Estimates from a network trained on simulations for real and hypothetical materials (not simulated directly):

With ML-r2SCAN+rVV10, we obtain for amorphous Zr74Ni26 oxynitride with 47% N (remark: a learned potential made the glass) a Young's modulus of 142 GPa. Calculations on melt-quenched amorphous SiO₂–TiO₂–Na₂O (87.5 mol% SiO₂, 8.3 mol% TiO₂, 4.2 mol% Na₂O) with ML-r2SCAN with HSE06's shift (remark: a learned potential made the glass; this method failed a lab check) yield an estimated Tauc gap of 4.9 eV. With ML-HSE06 with spin–orbit coupling, we obtain for the InₓGa₁₋ₓSb (x = 0.1875)–Zn₀.₈₇₅Cd₀.₁₂₅S₀.₅Te₀.₅ heterointerface on a (110) InAs substrate (remark: this method failed a lab check) an electron barrier from the first layer into the second of -0.1 eV. Calculations on ScH2 on ZnO(0001) with ML-r2SCAN meta-GGA yield an interface energy of -5.1 J/m². Calculations on Cd₂Lu₃O₈ (C2/m) with ML-r2SCAN+U yield a bulk modulus of 119 GPa. With ML-r2SCAN with hybrid band edges, we obtain for an a-Y₀.₇Ta₀.₃O₁.₈/4H-SiC stack (remark: a learned potential made the glass; this method failed a lab check) an electron barrier of 0.2 eV. With ML-r2SCAN+rVV10 with HSE06 band edges, we obtain for F on O's site in La3MoO6 (P1) (remark: further charges may be stable) a transition level above valence band (+1/0) of 2.1 eV. Calculations on the Sb(01-12)/single-layer GaTe junction with ML-r2SCAN+rVV10 with HSE06 band edges (remark: this method failed a lab check) yield an electron barrier of 0.6 eV. Calculations on BaNdCuTe₃ (Cmcm) (at 300 kelvin) with ML-r2SCAN meta-GGA yield an isotopically pure lattice thermal conductivity of 1.2 W/(m K). Calculations on Mg replacing Cu in copper cadmium tin sulfide (Cu₂CdSnS₄) (I-42m) with ML-r2SCAN with HSE06 band edges (remark: further charges may be stable) yield a transition level above valence band (+1/0) of 1.1 eV. Calculations on LiYHfS₄ (Imma) (at 300 kelvin) with ML-r2SCAN meta-GGA yield an isotopically pure lattice thermal conductivity of 5 W/(m K). Calculations on Si(111) covered by RhIn with ML-r2SCAN meta-GGA yield an interface energy of -0.1 J/m².